Within ML-HSE06+D3, a neutral Se monovacancy in Sn<sub>3</sub>Tl<sub>2</sub>Se<sub>6</sub> (C2/m, No. 12) (Se-rich) is found to have a formation energy E<sub>f</sub> of 1.18 eV. a (041)-oriented orthorhombic Dy₂RuGa₆ surface (Pbam, no. 55) was studied in ML-DFT (r2SCAN), where its E<sub>vac</sub> − E<sub>F</sub> equals 3.99 eV. Fm-3m CdF2(110) on Fd-3m Ge(110), fit 2 was studied in ML-r2SCAN+rVV10 with HSE06 band edges, where its hole barrier from CdF<sub>2</sub> into Ge equals -5.07 eV. VSn4 (Im-3m) was studied in ML-DFT (r2SCAN), where its formation energy per atom equals 0.08 eV per atom. Within ML-r2SCAN+rVV10, V<sub>4</sub>P<sub>3</sub> (Cmcm, No. 63) is found to have a compression modulus of 168 GPa. Al<sub>3</sub>CuU<sub>3</sub>Si<sub>2</sub> (11-21) (P-62m, No. 189) was studied in ML-DFT (LDA), where its specific surface energy equals 1.62 J m⁻². Within ML-r2SCAN with HSE06 band edges, a HfNi<sub>2</sub>Si<sub>2</sub>/AlGaN<sub>2</sub>(10-10) Schottky contact (remark: this method failed a lab check) is found to have a Schottky barrier to the conduction band of 1.29 eV. Within an ML model of the study of a defect (r2SCAN+rVV10, against HSE06's band edges), a Te monovacancy in ordered Cd<sub>0.5</sub>Hg<sub>0.5</sub>Te (I-42d, No. 122) (remark: further charges may be stable) is found to have an energy of formation of the defect with the Fermi energy at the gap centre, in the growth limit that favours it of 1.39 eV. Within ML-hybrid DFT (HSE06), a Zr monovacancy in Fe<sub>2</sub>ZrP<sub>12</sub> (F222, No. 22) (remark: further charges may be stable) is found to have an ε(0/-) − E<sub>v</sub> of 0.51 eV. amorphous Ge<sub>31</sub>Si<sub>25</sub>Se<sub>44</sub> was studied in ML-r2SCAN with HSE06's shift (remark: a learned potential made the glass; this method failed a lab check), where its estimated E<sub>g</sub> (Tauc) equals 1.12 eV. Within ML-DFT (r2SCAN), ZrYGe (I4/mmm, No. 139) is found to have a formation energy per atom of -0.78 eV per atom. Within ML-r2SCAN+rVV10, ZnCdMgAs<sub>2</sub> (I4<sub>1</sub>/acd, No. 142) (temperature: 300) is found to have a Tr(κ<sub>L</sub>)/3 of the isotopically pure material at 300 K (BTE, r2SCAN functional) of 0.89 W/m-K. amorphous SiO2/HfO2 with an oxide layer of 50% Rb and 50% Zr, at 10.9×10¹⁴ cations/cm² was studied in ML-DFT (r2SCAN) (remark: a learned potential made the glass; this method failed a lab check; the HfO2 is largely crystalline), where its ΔV<sub>T</sub> equals -1.154 V. Zr<sub>3</sub>LiK<sub>3</sub>S<sub>8</sub> (R-3m, No. 166) was studied in ML-G0W0 with spin-orbit coupling, where its estimated energy gap equals 2.68 eV. A Sc monovacancy in scandium orthoarsenate (C2/m, No. 12) was studied in ML-hybrid DFT (HSE06) (remark: further charges may be stable), where its ε(0/-) − E<sub>v</sub> equals 1.87 eV. CaHf2O5 (C2/c) (at 300 K) was studied in ML-DFT (r2SCAN), where its k<sub>L</sub> (no isotope scattering) equals 3.7 W/m-K.